* ScTi2N3 [C2/m], (40-1) surface: ML-BEEF-vdW, on RPBE's structures BEEF-vdW hydrogen adsorption energy E_ads 0.28 eV
* MgRhSi [Pnma], (101) slab: an ML model of the study of adsorption in HSE06+D4 (starting from r²SCAN's structures) adsorption energy of hydrogen from HSE06 with the D4 dispersion correction -0.62 eV
* TmCr4B [P6/mmm], (0001) slab: an ML model of the study of adsorption in HSE06+D4 (starting from r²SCAN's structures) CO adsorption energy (HSE06+D4) -2.97 eV
* Ta3Rh4Sb4 [Immm], (121) slab: ML-r2SCAN ΔE_NH3* (r2SCAN) -1.25 eV
* TaSi3P3O [P-1], (001) slab: an ML model of the study of adsorption in HSE06+D4 (starting from r²SCAN's structures) CO adsorption energy (HSE06+D4) -0.44 eV
* MnGe7 [Fm-3m], (110) slab: an ML model of the study of adsorption in HSE06 (starting from r²SCAN+rVV10's structures) E_ads(S) from HSE06 -0.75 eV
* InTi4S8 [R-3m], (0001) slab: ML-RPBE RPBE adsorption energy of N 1.42 eV
* WRu2 [I41/amd], (100) surface: ML-RPBE ΔE_ads(CO) at the RPBE level -1.74 eV